Formula  Symmetry  System  Theory  Result
CuSr2BaO6  P2_1/c  -  ML-r2SCAN  transverse contraction ratio 0.33
Al2Pt3Sr  P6/mmm  (11-21) slab  ML-r2SCAN  directionally averaged tensile surface stress 1.7 N/m
Ga6Sr4O12S  I-43m  for T = 300 K  ML-r2SCAN  median group velocity of heat-carrying phonons 2.0 km s⁻¹
Hg2TcCr2LuB  Fm-3  -  ML-r2SCAN  E 141 GPa
SnIn2PdIr2Y3  Amm2  -  ML-r2SCAN  width of the energy range where the principal components of Re ε differ in sign 0.00 eV
Ga3V2AlBr16  P2_1  -  ML-r2SCAN+U+rVV10  ratio of bulk to shear moduli (K/G) 1.7
Si10H14Cl4MnN4  Cm  -  ML-r2SCAN+rVV10  estimated minimum direct band gap 2.5 eV
Ra2CrPdO6  R-3  -  ML-r2SCAN+U  lattice vibrational free energy at 298 K 16 meV atom⁻¹
ULi4Se4  C2/m  -  ML-r2SCAN shifted to the HSE06 gap  birefringence in the long-wavelength limit 0.12
AlMn2Y4SbC2  P4mm  -  ML-r2SCAN  universal anisotropic index 0.3
CsZn3Rb2F12  R-3m  -  ML-r2SCAN  atomization energy per atom with SOC 3.4 eV atom⁻¹
Rh2SeOF2  Cm  -  ML-r2SCAN + spin-orbit coupling  conduction-band spin splitting 11 meV
Au4Mo3Ge4  Immm  -  ML-r2SCAN  absorptive part of the interband relative permittivity at 0.75 eV 31
Al0.5625Ga0.4375As0.25Sb0.75–Ga0.625Al0.375Sb heterointerface (substrate: InP(001))  -  -  ML-HSE06 + spin-orbit coupling  estimated band gap Eg of Al0.375Ga0.625Sb 0.9 eV
Sn4LiSe8  C2/m  -  ML-r2SCAN  absorptive part of the interband relative permittivity at 0.75 eV 0.5
Ga2Ir3  Im-3m  -  ML-r2SCAN  minimum unscreened ħω_p over polarizations 4.2 eV